Machine-learning estimates, not calculations

crystal & theory & remark & work of separation [J/m²] \\
\hline
Al(001) on ZrSi(210) (FeB structure) & estimated r2SCAN+rVV10 & this method has passed no lab check, and failed one on pairs that react & 2.3 \\